About these data: all values are estimated by a machine-learned model of the named method and are neither calculated nor measured. Some random noise has been added.

In surrogate hybrid DFT (HSE06), the complex binding energy (> 0 is attractive) for neutral pair from neutral constituents associated with a complex of a S atom occupying an As lattice site and interstitial Ta in cubic boron arsenide (F-43m) is about 0.8 eV.
Result for one H atom in an interstitial position in the interfacial region of TiGe2/Ge(111) (remark: an idealized interface), surrogate DFT (r2SCAN) level, interface segregation energy (referenced to the dopant inside the semiconductor, negative if the best interface site attracts it): -0.7 eV.
Q: What is the surrogate hybrid DFT (HSE06) vacancy-dopant cluster binding energy (amount by which the neutral cluster lies below all its isolated neutral parts) for a vacant site bordered by two Al and one Te in substitutional positions in silicon-I? A: 5.6 eV.
Question: For Be on Ge's site next to Hf on Ge's site in diamond-cubic Ge (Fd-3m), what is the pairing energy for neutral pair from neutral constituents (energy released on pairing) in surrogate hybrid DFT (HSE06)? Answer: about 0.4 eV.
With surrogate DFT (r2SCAN), the relaxed separation work (lower of the values for leaving the impurity on the film or on the substrate) for MgO(110) coated with Ru(0001), with 12.1 atoms of F per square nanometre at the boundary (remark: not checked against measurements) is about 1.4 J m-2.
Surrogate r2SCAN+rVV10 puts the relaxed separation work (lower of the values for leaving the impurity on the film or on the substrate) for the Cr(110)/Ta2C(0001) stack with B at 3.3 atoms per nm² between the layers (remark: this method has passed no lab check, and failed one on pairs that react) at 5.3 J m-2.
The short answer is that the surrogate DFT (r2SCAN) film-substrate work of separation (including relaxation, with the impurity remaining on the surface where it is more stable) for Hf(0001)/Mo-ended Mo3Si(110) with Cl at 0.91 monolayer coverage between film and substrate (remark: not checked against measurements) is about 0.6 J m-2.
